# Neural-network predictions (not simulated directly)

We ran ML-DFT-PBEsol on NbTa₆(14-50) [R-3] and found that its work function is 4.79 eV.
When Zn₇La₈C₈Sb(010) [Cm] is calculated with ML-DFT-r2SCAN, the work function is 3.01 eV.